formula  symmetry  theory  result
Pt<sub>2</sub>MoAg<sub>2</sub>AlMg<sub>2</sub>  P-62m  ML-r2SCAN meta-GGA  mean phonon frequency 168 cm-1
NaSn2Br5  I4/mcm  ML-r2SCAN+rVV10 shifted to the HSE06 gap  onset of direct absorption at 10 per μm 3.6 eV
EuCe<sub>2</sub>Si<sub>2</sub>S<sub>8</sub>  Cc  ML-r2SCAN meta-GGA  size of hydrostatic d 6.8 pC/N
AgYO<sub>2</sub>  Pc  ML-r2SCAN+rVV10  volume 16 Å³/atom